Machine-learning estimates, not calculations

compound	space group	system	functional	result
zinc-blende SiGe	-	palladium-manganese pair (PdGe–MnSi), ordered alloy phase	surrogate hybrid DFT (HSE06)	binding energy (positive if they attract) (Mn_Si(+1) + Pd_Ge(0) → Mn_Si–Pd_Ge(+1)) 0.78 eV
InGaZnO₄ (indium gallium zinc oxide)	P2/m	lanthanum-lanthanum pair (LaGa–LaGa), ordered alloy phase	ML-predicted hybrid DFT (HSE06)	binding energy (positive if they attract) (La_Ga(0) + La_Ga(0) → La_Ga–La_Ga(0)) 0.11 eV
elemental silicon-I	-	vanadium at an interstitial site next to substitutional beryllium	ML-estimated hybrid DFT (HSE06)	binding energy (positive if they attract) (Fermi level at the conduction band's bottom) 1.16 eV
cubic diamond (carbon)	-	nickel-oxygen pair (Niᵢ–O_{C})	estimated hybrid DFT (HSE06)	binding energy (positive if they attract) (O_C(+1) + Ni_i(+1) → O_C–Ni_i(+2)) 0.5 eV
zinc-blende GaAs	F-43m	Nb on Ga's site next to Zr on Ga's site	estimated hybrid DFT (HSE06)	binding energy (positive if they attract) (Nb_Ga(0) + Zr_Ga(+1) → Nb_Ga–Zr_Ga(+1)) 0.17 eV
cubic Y2O3	Ia-3	In on Y's site next to interstitial Cu	estimated hybrid DFT (HSE06)	binding energy (positive if they attract) (In_Y(-1) + Cu_i(-1) → In_Y–Cu_i(-2)) 0.44 eV
α-gallium(III) nitride	-	tellurium-lithium pair (TeN–LiGa)	ML-estimated hybrid DFT (HSE06)	binding energy (positive if they attract) (between neutral defects) 5.12 eV
β-Si3N4	P63/m	Mn on Si's site next to Si on N's site	estimated hybrid DFT (HSE06)	binding energy (positive if they attract) (Mn_Si(+1) + Si_N(+2) → Mn_Si–Si_N(+3)) 2.47 eV
Si₂N₂O (disilicon dinitride oxide)	Cmc2₁	molybdenum-gallium pair (MoSi–GaSi)	ML-predicted hybrid DFT (HSE06)	binding energy (positive if they attract) (Fermi level at mid-gap) 0.1 eV
c-indium sesquioxide	-	scandium-sulfur pair (ScIn–SO)	ML-predicted hybrid DFT (HSE06)	binding energy (positive if they attract) (S_O(+2) + Sc_In(0) → S_O–Sc_In(+2)) 0.31 eV
ferroelectric orthorhombic hafnium dioxide	-	carbon-arsenic pair (CHf–AsO)	estimated hybrid DFT (HSE06)	binding energy (positive if they attract) (Fermi level at mid-gap) 2.48 eV
cuprite dicopper oxide	-	lanthanum-lanthanum pair (LaCu–LaCu)	ML-predicted hybrid DFT (HSE06)	binding energy (positive if they attract) (between neutral defects) 0.43 eV
zinc-blende ZnSe	F-43m	Nb on Zn's site next to interstitial N	ML-hybrid DFT (HSE06)	binding energy (positive if they attract) (Nb_Zn(+1) + N_i(0) → Nb_Zn–N_i(+1)) 0.46 eV
4H-carborundum	P6₃mc	titanium-tantalum pair (TiSi–TaC)	surrogate hybrid DFT (HSE06)	binding energy (positive if they attract) (Fermi level at the valence band's top) 0.81 eV
beta-Ga2O3	C2/m	Re on Ga's site next to a vacancy of Ga	estimated hybrid DFT (HSE06)	binding energy (positive if they attract) (Fermi level at the conduction band's bottom) 0.94 eV
monoclinic zirconium oxide	P2₁/c	tungsten-germanium pair (WZr–GeZr)	ML-predicted hybrid DFT (HSE06)	binding energy (positive if they attract) (Fermi level at the conduction band's bottom) -0.25 eV
cubic boron monoarsenide	-	selenium-carbon pair (SeAs–CB)	ML-hybrid DFT (HSE06)	binding energy (positive if they attract) (Fermi level at the conduction band's bottom) 1.41 eV
cubic zinc(II) sulfide	-	vanadium at an interstitial site next to a titanium atom occupying a zinc lattice site	estimated hybrid DFT (HSE06)	binding energy (positive if they attract) (Ti_Zn(+2) + vanadium_i(+2) → Ti_Zn–vanadium_i(+4)) -1.43 eV
ZB indium(III) phosphide	-	fluorine-silver pair (Fᵢ–Ag_{In})	ML-predicted hybrid DFT (HSE06)	binding energy (positive if they attract) (Fermi level at the conduction band's bottom) -0.56 eV
rutile stannic oxide	P4₂/mnm	gallium-copper pair (GaO–CuSn)	ML-estimated hybrid DFT (HSE06)	binding energy (positive if they attract) (Cu_Sn(-2) + Ga_O(+1) → Cu_Sn–Ga_O(-1)) 3.83 eV
zinc-blende CdTe	F-43m	Br on Te's site next to La on Cd's site	ML-estimated hybrid DFT (HSE06)	binding energy (positive if they attract) (Br_Te(+1) + La_Cd(+1) → Br_Te–La_Cd(+2)) -0.13 eV
HfZrO₄ (hafnium zirconate)	Pc	manganese-aluminum pair (MnHf–AlHf), ordered alloy phase	ML-hybrid DFT (HSE06)	binding energy (positive if they attract) (Al_Hf(0) + Mn_Hf(+1) → Al_Hf–Mn_Hf(+1)) 0.49 eV
hafnon (hafnium orthosilicate)	-	magnesium-aluminum pair (MgSi–AlHf)	ML-predicted hybrid DFT (HSE06)	binding energy (positive if they attract) (Al_Hf(0) + Mg_Si(+1) → Al_Hf–Mg_Si(+1)) 1.41 eV
rutile titania	-	fluorine-germanium pair (Fᵢ–Ge_{Ti})	ML-predicted hybrid DFT (HSE06)	binding energy (positive if they attract) (Ge_Ti(0) + F_i(-1) → Ge_Ti–F_i(-1)) -0.07 eV